Estimates, from a fitted model

For each compound: ML-estimated lattice constant a [Å]; ML-estimated Debye temperature [K]; ML-estimated volume per atom [Å³]
Y2LiGe2 (space group P4/mbm), 7.4, 368, 21.6
VScEu2O7 (space group Fd-3m), 10.3, 448, 12.52
GaIr2 (space group P6/mmm), 4.70, 278, 14.31
TiNa2Si3O9 (space group P63/m), 7.7, 609, 11.94
EuFe2As1.89P0.11 (space group I4/mmm), 3.94, 244, 18.38
YbGa6Ni12 (space group R-3m), 7.2, 356, 12.61
NdInPt2 (space group Fm-3m), 5.29, 205, 20.8
Co2NF (space group I41/amd), 3.95, 408, 10.27
Au23Mn4 (space group Pm-3n), 6.02, 166, 16.86
Cr1.7Ga0.3O3 (space group R-3c), 5.30, 673, 9.68
Ni1.7Co0.3GeO4 (space group Fd-3m), 8.3, 578, 9.94
Y4B6O15 (space group R3), 9.8, 739, 9.99
Hf2CsAs2 (space group I4/mmm), 4.37, 202, 26.4
NiFePt6 (space group Pm-3m), 4.08, 274, 14.28
Al0.95In0.05N (space group P63mc), 3.46, 877, 10.69
TmSb1.98Ge0.02Ru3 (space group P6/mmm), 6.4, 290, 18.03